{"compound": "BaSnO3/Ba0.5Pb0.5SnO3 on La0.5Bi0.5InO3(001)", "method": "an ML model of a dielectric-dependent hybrid + SOC", "remark": "this method failed a lab check", "conduction band offset (Ba0.5Pb0.5SnO3 relative to BaSnO3) [eV]": 0.24}
{"compound": "glassy In20.3Zn16.5Ga6.5O56.7", "method": "ML-r²SCAN+rVV10", "remark": "a learned potential made the glass", "Young's modulus [GPa]": 103}
{"compound": "hexagonal SnZnS2", "space_group": "P63mc", "method": "ML-HSEsol", "total (electronic + ionic) dielectric constant": 16.0}
{"compound": "Rb2LiYBr6", "space_group": "I4/m", "system": "(101) surface", "method": "ML-DFT-r2SCAN", "VBM depth below vacuum [eV]": 6.52}
{"compound": "orthorhombic Zr2S", "space_group": "Pnma", "system": "(101) surface plane", "method": "ML-r²SCAN+rVV10", "workfunction [eV]": 3.62}
{"compound": "Ce2AsPO8F2", "space_group": "Pnma", "method": "ML-DFT-r2SCAN", "optical permittivity ε_opt": 3.79}
{"compound": "1L-PtS2 supported on Nb(110)", "method": "ML-r²SCAN+rVV10 with HSE06 band edges", "remark": "this method failed a lab check", "n-type Schottky barrier height [eV]": 1.89}
{"compound": "film of Pt(111) on YSF(0001)", "method": "ML-r²SCAN+rVV10", "remark": "this method failed a lab check", "W_sep [J m⁻²]": 0.77}
{"compound": "glassy Si13.4In13.1Ga10.8O62.7", "method": "ML-DFT-r2SCAN", "remark": "a learned potential made the glass", "ε(0)": 9.6}
{"compound": "rhombohedral In2HgTe", "space_group": "R-3m", "method": "ML-r²SCAN+rVV10", "heat of formation [eV/atom]": -0.16}
{"compound": "triclinic Bi3Sb3O10", "space_group": "P1", "method": "ML-r²SCAN+U", "estimated band gap [eV]": 2.14}
{"compound": "hexagonal Co2RhWB2", "space_group": "P63/mcm", "system": "(10-11) surface plane", "method": "ML-DFT-r2SCAN", "surface energy σ [J m⁻²]": 2.83}